Ba₂IrSbN (space group P4/mmm, no. 123) was studied in ML-r²SCAN, where its predicted E_gap equals 0.0 eV. Within ML-HSE, Pb₂GaNbO₆ (space group R3, no. 146) is found to have a high-frequency relative permittivity of 5.5. Within ML-r²SCAN, TlZr₄Te₅ (space group P6̄m2, no. 187) (remark: without LO-TO splitting) is found to have a highest-frequency Γ mode without LO–TO splitting of 208 cm⁻¹. Within ML-r2SCAN+rVV10, Si₀.₅₉Y₀.₂₃Al₀.₁₈O₀.₇₂N₀.₇₂ glass (remark: a learned potential made the glass) is found to have a Young's modulus E of 149 GPa.